Machine-learning estimates

We ran ML-r²SCAN on Cs₂NaPuO₅ (Immm) and found that its valence-band hole effective mass is 4.5 mₑ.

When Sr5La2Pr10Bi7 (R3m) is calculated with ML-r²SCAN, the unscreened plasma frequency is 1.53 eV.

When lithiophosphate-structured lithium phosphate (010) with a tungsten (110) overlayer is calculated with ML-r2SCAN+rVV10 with HSE06 band edges, the n-SBH is 3.84 eV.

We ran ML-r2SCAN with HSE06's shift on non-crystalline 66.4Al₂O₃-27.6SiO₂-6P₂O₅ (mol%) (remark: a learned potential made the glass; this method failed a lab check) and found that its predicted optical gap E_opt from Tauc extrapolation is 5.99 eV.

When ScGa on zinc oxide (000-1) is calculated with ML-r2SCAN with HSE06 band edges (remark: this method failed a lab check), the n-SBH is -0.16 eV.

When Tl₂SiS₃ (C2/c) is calculated with ML-r²SCAN, the ε∞ (r2SCAN) is 6.51.

When non-crystalline Si₃₈N₃₉B₁₇O₆ (mass density 2.405 g cm⁻³) is calculated with ML-r2SCAN+rVV10 (remark: a learned potential made the glass), the per-atom formation energy is -0.87 eV per atom.

We ran ML-r2SCAN+rVV10 on ScSN₃ (P-6m2) and found that its B0 is 118 GPa.

When Si-terminated X1 oxyorthosilicate-structured lanthanum oxyorthosilicate (010) with a barium (110) overlayer is calculated with ML-r2SCAN+rVV10 (remark: this method failed a lab check), the work of separation (WoS) is 0.87 J/m2.

When non-crystalline Sb₄₁Ge₅Se₅₄ is calculated with ML-r²SCAN (remark: a learned potential made the glass), the zero-frequency dielectric constant is 26.1.

When hafnium oxide (100) (polar orthorhombic hafnia type) with a titanium nitride (001) overlayer is calculated with ML-r2SCAN+rVV10 with HSE06 band edges, the n-SBH is 1.58 eV.

We ran ML-r2SCAN+rVV10 with HSE06 band edges on the cubic cobalt disilicide (111)/orthorhombic InGaN₂ (110) [wurtzite (10-10)] contact (remark: this method failed a lab check) and found that its n-SBH is -0.31 eV.

We ran ML-r2SCAN+rVV10 on P₂SeTe₂ (P-3) (at 300 K) and found that its isotopically pure κph is 1.48 W/(m K).

We ran ML-r²SCAN on the (010) surface of Ti3P (Cmcm) and found that its work function φ is 3.98 eV.

We ran ML-r²SCAN on Ca₄Th₂Po₂SO₁₄ (P2₁/c) and found that its me* is 1.67 mₑ.

We ran ML-r2SCAN+U on As₅W₃N₂O₂₀ (C2) and found that its shear modulus μ is 28.7 GPa.

We ran ML-r²SCAN on Zr₅Mn₄Ir (P4/mmm) and found that its predicted band gap is 0.00 eV.

We ran ML-r2SCAN+rVV10 with HSE06 band edges on Pd(001) on MgF2(100) (rutile structure) and found that its n-SBH is 3.10 eV.

We ran ML-r²SCAN on non-crystalline 97SiO₂-3TiO₂ (mol%) (remark: a learned potential made the glass) and found that its predicted energy gap including band tails is 4.50 eV.

We ran ML-r²SCAN on the (010) surface of Li2MgGeSe4 (Pmn21) and found that its ionisation energy is 5.93 eV.

We ran ML-GGA-PBEsol on LaPdSi (P4mm) and found that its electrical resistivity at 300 K is 76 μΩ·cm.

When Co₅MnSe₈ (F-43m) is calculated with ML-r2SCAN and r2SCAN+rVV10, the high-frequency dielectric constant ε∞ is 17.2.

We ran ML-r²SCAN on Zr2Ti2Nb3Sb5Ru4 (I-42m) and found that its B0 is 158 GPa.

When non-crystalline 50.4Ta₂O₅-40ZrO₂-9.6B₂O₃ (mol%) is calculated with ML-r2SCAN+rVV10 (remark: a learned potential made the glass), the per-atom formation energy is -3.10 eV per atom.

We ran ML-r2SCAN with HSE06 band edges on a Si-on-Au antisite defect (SiAu) in BeAu₂SiSe₄ (I222) (remark: further charges may be stable) and found that its ε(+1/0) − Ev is 0.87 eV.

When Ba₂InGaO₅(103) surface (Imma) is calculated with an ML model of the study of adsorption in HSE06+D4 (starting from r2SCAN's structures), the HSE06-D4 adsorption energy of COOH is -1.34 eV.

We ran ML-r²SCAN on LaPt₂Ge₂(101) surface (I4/mmm) and found that its work function φ is 3.25 eV.

We ran ML-r2SCAN+rVV10 on non-crystalline 44.9In₂O₃-29MgO-15.9SnO₂-10.1ZnO (mol%) (remark: a learned potential made the glass) and found that its density ρ is 6.24 g cm⁻³.

When double-layer CrPSe₄ is calculated with ML-r2SCAN+rVV10 (remark: this method failed a lab check), the interlayer separation energy is 0.266 J/m2.

When Cu(111) on BaSO4(001) (baryte structure) is calculated with ML-r2SCAN+rVV10 (remark: this method failed a lab check), the work of separation (WoS) is 0.45 J/m2.

We ran ML-r²SCAN on La₃IrAl₃ (Pmn2₁) and found that its unscreened plasma frequency is 2.26 eV.

We ran ML-r²SCAN on Ca2NiB10 (Pbam) and found that its unscreened plasma frequency is 1.67 eV.